# Machine-learning estimates for known or invented materials

ML-r²SCAN+rVV10 run on amorphous Ir66La18Ga16 oxynitride with 42% N (remark: a learned potential made the glass) finished: dens. = 8.79 g cm⁻³
ML-r²SCAN+rVV10 run on amorphous Ge13Sb14Se37Te36 (remark: a learned potential made the glass) finished: dens. = 5.11 g cm⁻³
ML-r2SCAN run on amorphous W64B25Mo11 (remark: a learned potential made the glass) finished: dens. = 15.96 g cm⁻³
ML-r²SCAN+rVV10 run on glassy Al2O3/P2O5-doped SiO2 (10.8 mol% Al2O3 and 9.6 mol% P2O5) (remark: a learned potential made the glass) finished: dens. = 2.30 g cm⁻³
ML-r²SCAN+rVV10 run on glassy Se54S34Bi12 (remark: a learned potential made the glass) finished: dens. = 3.99 g cm⁻³
ML-r²SCAN+rVV10 run on glassy Sb60Te28Ge12 (remark: a learned potential made the glass) finished: dens. = 5.99 g cm⁻³
ML-r²SCAN+rVV10 run on glassy Se97In3 (remark: a learned potential made the glass) finished: dens. = 4.28 g cm⁻³
ML-r²SCAN+rVV10 run on glassy Al2O3-TiO2-B2O3 (42.6 mol% Al2O3 and 12.4 mol% B2O3, balance TiO2) (remark: a learned potential made the glass) finished: dens. = 3.24 g cm⁻³
ML-r²SCAN+rVV10 run on glassy Ge65Te35 (remark: a learned potential made the glass) finished: dens. = 5.43 g cm⁻³
ML-r2SCAN run on melt-quenched amorphous Co54B27Y19 (remark: a learned potential made the glass) finished: dens. = 6.70 g cm⁻³
ML-r²SCAN+rVV10 run on glassy Al0.54Sr0.39La0.07O0.3N0.67 (remark: a learned potential made the glass) finished: dens. = 4.02 g cm⁻³
ML-r²SCAN+rVV10 run on glassy MgO-ZnO-Ga2O3 (40 mol% ZnO and 2.6 mol% Ga2O3, balance MgO) (remark: a learned potential made the glass) finished: dens. = 4.08 g cm⁻³